Predictions of a model fitted to DFT for materials that may not exist.

We ran ML-r2SCAN meta-GGA on the (10-1) surface of GeAl(BO3)2 [C2, no. 5] (from the bulk band edges) and found that its E_vac − E_VBM is 7.52 eV.
We ran ML-HSE06 hybrid DFT on the (10-1) surface of magnesium nickel oxide (Mg5NiO6) [C2/m, no. 12] (from the bulk band edges) and found that its E_vac − E_VBM is 5.78 eV.
When the (010) surface of rubidium mercury sulfide (Rb4HgS3) [Cc, no. 9] (from the bulk band edges) is calculated with ML-HSE06 hybrid DFT, the E_vac − E_VBM is 3.80 eV.
We ran ML-HSE06 hybrid DFT on the (201) surface of PbSe (lead selenide) [Pnma, no. 62] (from the bulk band edges) and found that its E_vac − E_VBM is 4.95 eV.
We ran ML-r2SCAN meta-GGA on the (10-2) surface of LuNb3O9 [P21/m] (from the bulk band edges) and found that its E_vac − E_VBM is 7.91 eV.
We ran ML-HSE06 hybrid DFT on the (101) surface of magnesium scandium gallium oxide (MgScGaO4) [Imma, no. 74] (from the bulk band edges) and found that its E_vac − E_VBM is 5.46 eV.
We ran ML-r²SCAN+rVV10 on the (101) surface of bismuth indium selenide (BiInSe) [Pnma, no. 62] (from the bulk band edges) and found that its E_vac − E_VBM is 5.17 eV.
When the (110) surface of gadolinium gallium oxide (Gd3GaO6) [Cmc21, no. 36] (from the bulk band edges) is calculated with ML-r2SCAN meta-GGA, the E_vac − E_VBM is 5.41 eV.
We ran ML-HSE06 hybrid DFT on the (10-14) surface of ScLaF6 [R-3] (from the bulk band edges) and found that its E_vac − E_VBM is 11.19 eV.
When the (011) surface of cesium iron selenide (CsFeSe2) [Immm, no. 71] (from the bulk band edges) is calculated with ML-HSE06 hybrid DFT, the E_vac − E_VBM is 4.93 eV.
We ran ML-r2SCAN meta-GGA on the (101) surface of Sr2CaN2 [Ibam] (from the bulk band edges) and found that its E_vac − E_VBM is 2.09 eV.
We ran ML-HSE06 hybrid DFT on the (001) surface of KNO [Imm2, no. 44] (from the bulk band edges) and found that its E_vac − E_VBM is 3.77 eV.